Estimated by a model fitted to DFT

compound  symmetry  case  method  remark  result
α-Al2O3  -  interstitial K next to interstitial Li  surrogate HSE06  -  pair binding energy for a Fermi level at the conduction band's bottom 0.78 eV
4H-SiC  -  niobium at a carbon site beside a F_Si substitution  ML-HSE06  -  reaction energy gain for F_Si(-1) + Nb_C(-1) → F_Si–Nb_C(-2) 4.44 eV
baddeleyite-type HfO2  -  Sc substituting for Hf paired with a N atom at an interstitial site  ML-estimated HSE06  shallow levels aren't counted  charge transition level (0/-2) below the conduction band minimum 2.79 eV
β-Ga2O3  -  Te_O-Ni_i pair  ML-HSE06  -  binding energy with the Fermi level at the conduction band's bottom 0.37 eV
cubic Sc2O3  Ia-3  Mn_Sc substitutional defect directly beside a vacancy on the Sc sublattice  ML-estimated HSE06  -  pair binding energy (Mn_Sc(0) + v_Sc(-3) → Mn_Sc–v_Sc(-3)) 0.41 eV
HfZrO4  Pc  N on O's site next to Y on Hf's site, an ordered alloy  ML-predicted HSE06  shallow levels aren't counted  +3/+2 charge-state transition energy above the VBM 1.31 eV
InGaZnO4  P2/m  first-neighbour pair formed by a single K atom replacing Zn and Ca on the Zn sublattice, an ordered alloy  ML-estimated HSE06  shallow levels aren't counted  transition level above valence band (+1/0) 0.63 eV
wurtzite ZnO  -  complex of one Fe atom in an interstitial position and Zr occupying one Zn site at nearest-neighbour separation  ML-predicted HSE06  shallow levels aren't counted  charge transition level (+4/+3) below the conduction band minimum 1.89 eV
ZnSe  F-43m  interstitially diffusing C in charge state 0, zinc-blende  ML-predicted r2SCAN  -  activation energy for migration 1.06 eV
ZrO2  P21/c  interstitial ruthenium diffusion, monoclinic, charge 0  estimated HSE06  -  kinetic barrier to long-range diffusion 2.53 eV
low quartz (SiO2)  -  Cu_i defect and a single Y atom replacing Si side by side  ML-predicted HSE06  -  neutral complex dissociation energy 6.18 eV
cubic BN  -  V_B defect adjacent to one Cu atom in an interstitial position  ML-estimated HSE06  -  pair binding energy at total charge -1 5.58 eV
quartz-type GeO2  -  extra Cu atom between lattice sites immediately neighbouring the S-on-O substitution  estimated HSE06  shallow levels aren't counted  ε(+2/+1) referenced to the valence band edge 1.13 eV
wurtzite AlN  -  nearest-neighbour pair of substitutional Ca on the Al site and As occupying one N site  ML-estimated HSE06  -  reaction energy gain for As_N(0) + Ca_Al(-1) → As_N–Ca_Al(-1) -0.27 eV
wurtzite GaN  P63mc  Ti_Ga-H_i pair  ML-HSE06  -  defect-pair binding energy for Ti_Ga(+1) + H_i(+1) → Ti_Ga–H_i(+2) -0.26 eV
hexagonal La2O3  P-3m1  first-neighbour pair formed by the F interstitial and one P atom in place of a host O atom  ML-predicted HSE06  -  binding energy associated with P_O(+3) + F_i(-1) → P_O–F_i(+2) 1.57 eV